Estimated by a model fitted to DFT

surrogate r²SCAN+rVV10 run on NbSi2(0001) (P6222) on Al2O3(0001) (R-3c) (remark: this method failed a lab check: work of separation) finished: work of separation = 1.57 J m-2
surrogate r²SCAN+rVV10 run on TaSi2(0001) (P6422) on Fe3Al2Si3(001) (P-1) (remark: this method failed a lab check: work of separation) finished: work of separation = 4.24 J m-2
surrogate r²SCAN+rVV10 run on YB12(111) (Fm-3m) on InSb(110) (F-43m) (remark: this method failed a lab check: work of separation) finished: work of separation = 1.57 J m-2
surrogate r²SCAN+rVV10 run on Sc(0001) in contact with MoB(110) (remark: this method has passed no lab check, and failed one on pairs that react) finished: work of separation = 4.04 J m-2
surrogate r²SCAN+rVV10 run on Zr3AlN(001) (Cmcm) on LaB6(111) (Pm-3m) finished: work of separation = 2.24 J m-2
surrogate r²SCAN+rVV10 run on Cs2TeCl6(100) (Fm-3m) on BaSnF6(10-10) (R-3) finished: work of separation = 0.34 J m-2
surrogate r²SCAN+rVV10 run on NbB2(0001) (P6/mmm) on TiN(100) (Fm-3m) finished: work of separation = 3.07 J m-2
surrogate r²SCAN+rVV10 run on FePt(100) (P4/mmm) on Nb3Au(110) (Pm-3n) finished: work of separation = 5.46 J m-2
surrogate r²SCAN+rVV10 run on SrTl(100) (Pm-3m) on SrNb4O6(001) (P4/mmm) finished: work of separation = 2.37 J m-2
surrogate r²SCAN+rVV10 run on Fm-3m NaI(100) on Cmcm CaPtO3(011) finished: work of separation = 0.72 J m-2
surrogate r²SCAN+rVV10 run on Hf3Al3C5(0001) (P63/mmc) on Ag2SiS3(10-1) (P21/c) (remark: this method failed a lab check: work of separation) finished: work of separation = 1.65 J m-2
surrogate r²SCAN+rVV10 run on NiS(11-20) (R3m) on Si(100) (Fd-3m) (remark: this method failed a lab check: work of separation) finished: work of separation = 1.69 J m-2